Cu2AuZn in Pnma
functional: ML-r2SCAN
ρ0λ along the best axis: 8.9 ×10⁻¹⁶ Ω m²

CoPd3Sb2 in Ibam
functional: ML-r2SCAN
ρ0λ along the best axis: 16.2 ×10⁻¹⁶ Ω m²

Mo5Pt3Sr2 in Ibam
functional: ML-r2SCAN
ρ0λ along the best axis: 18.9 ×10⁻¹⁶ Ω m²

InNiSc in P-62m
functional: ML-r2SCAN
ρ0λ along the best axis: 8.3 ×10⁻¹⁶ Ω m²

HfTiRh4Zn2 in P4/mmm
functional: ML-r2SCAN
ρ0λ along the best axis: 39.7 ×10⁻¹⁶ Ω m²

InMn2Pd4Sn in R-3m
functional: ML-r2SCAN
ρ0λ along the best axis: 10.9 ×10⁻¹⁶ Ω m²

Ba2Ni3O2Sb2 in I4/mmm
functional: ML-r2SCAN
ρ0λ along the best axis: 13.9 ×10⁻¹⁶ Ω m²

BiO6Sr2Zn in P-1
functional: ML-r²SCAN+U
ρ0λ along the best axis: 28.5 ×10⁻¹⁶ Ω m²

Pt2RhZn in Cmmm
functional: ML-r2SCAN
ρ0λ along the best axis: 5.75 ×10⁻¹⁶ Ω m²

ordered Ag2PbSe0.5S2.5 in Amm2
functional: ML-r²SCAN+rVV10
ρ0λ along the best axis: 98 ×10⁻¹⁶ Ω m²

AlCd2Pt3 in R-3m
functional: ML-r2SCAN
ρ0λ along the best axis: 11.6 ×10⁻¹⁶ Ω m²

Au2BiGe2 in I4/mmm
functional: ML-r2SCAN
ρ0λ along the best axis: 10.9 ×10⁻¹⁶ Ω m²